A fitted model's guesses for known or invented materials

A dilute Ge solute in Ag (Fm-3m) was studied in ML-r2SCAN meta-GGA, where its heat of solution ΔH_sol from the pure element equals 0.46 eV.
TiZn2 on top of AlP(001) was studied in ML-r2SCAN with HSE06 band edges (remark: this method failed a lab check), where its Schottky barrier height for electrons equals 0.56 eV.